Estimated by a model fitted to DFT

crystal; method; remark; work of separation [J/m²]
film of Fm3̄m HoTe (100) on F4̄3m TaRuSb (110); estimated r²SCAN+rVV10; this method failed a lab check: work of separation; 1.82
Na(110) on TiO2(001) (brookite structure); estimated r²SCAN+rVV10; this method failed a lab check: a work of adhesion's change between two substrates; 1.15
film of I4₁md NbP (001) on P4̄2₁c Pd₄S (110); estimated r²SCAN+rVV10; -; 4.18
film of Fm3̄m Ni (110) on I4̄2d CdGeAs₂ (110); estimated r²SCAN+rVV10; this method failed a lab check: work of separation; 2.7
film of R3̄m PtCoO₂ (112̄0) on I4/mmm Mn₂Au (110); estimated r²SCAN+rVV10; -; 2.83
film of P2/c GdTaO₄ (001) on Pbca HfO₂ (010); estimated r²SCAN+rVV10; -; 3.05
ThO₂ (111) covered by Pt (111); estimated r²SCAN+rVV10; this method failed a lab check: a work of adhesion's change between two substrates; 1.26
film of Cmc2₁ Ca₃Ti₂O₇ (100) on R3̄m B₆O (011̄2); estimated r²SCAN+rVV10; -; 2.14